| Formula | Space group | System | Functional | Remark | Ionization potential [eV] |
|---|---|---|---|---|---|
| Zn3CdS4(101) slab | C2/c | - | ML-r²SCAN+D4 | - | 6.31 |
| CaAg2GeSe4 | I-42m | (102) surface | ML-r²SCAN+rVV10 | - | 5.46 |
| HgZnBeTe3(101) slab | C2221 | - | ML-r²SCAN+rVV10 | - | 5.42 |
| K8CaSc6GeS16 | P2/m | (100) surface | ML-r2SCAN meta-GGA | - | 4.09 |
| Pb2OI2(110) slab | C2/m | - | ML-r²SCAN+rVV10 | - | 6.10 |
| Ba3MgTaNbO9(11-20) slab | P3m1 | - | ML-r2SCAN meta-GGA | - | 6.01 |
| LiHf2N3(131) slab | Cmcm | - | ML-r2SCAN meta-GGA | - | 4.40 |
| K3AsSe4 | R3c | (11-20) surface | ML-r2SCAN meta-GGA | - | 4.05 |
| SrLi7Ca3Nd14Os7O46(001) slab | C2 | - | ML-r2SCAN meta-GGA | 4f levels left out | 3.33 |
| Ca2WO5(100) slab | P21/c | - | ML-r²SCAN+rVV10 | - | 5.66 |
| SrLa2MoO7(110) slab | P21/c | - | ML-r2SCAN meta-GGA | - | 5.36 |
| Zn3Al2Se6(20-1) slab | C2 | - | ML-r²SCAN+rVV10 | - | 6.02 |
| ZnAl(HAsO4)(AsO4)·2H2O | P21 | (001) surface | ML-r²SCAN+rVV10 | - | 8.01 |
| Ca2GeAs2(100) slab | P21/c | - | ML-r2SCAN meta-GGA | - | 3.55 |
| Mg3Zn3MoO9 | Pca21 | (201) surface | ML-r2SCAN meta-GGA | - | 5.79 |
| CaMnZnP2 | P-3m1 | (01-12) surface | ML-r2SCAN meta-GGA | - | 3.93 |